Surrogate-model predictions

Compound, Case, Method, Binding energy (positive if they attract) (Cl_i(-1) + H_i(+1) → Cl_i–H_i(0)) [eV]
sinoite (disilicon dinitride oxide), defect pair of a chlorine interstitial defect and a hydrogen interstitial defect, surrogate DFT-HSE06, 2.25